Values estimated by a neural network for real and hypothetical materials.

BaCo$_2$Ni$_2$Ag(0001) surface [R$\bar{3}$m, #166] | ML-DFT (r2SCAN) | surface energy: 0.60 J/m²
monolayer TiS3 on 1T-TaS2 | ML-r2SCAN+rVV10 | unrelaxed work of separation: 0.30 J/m²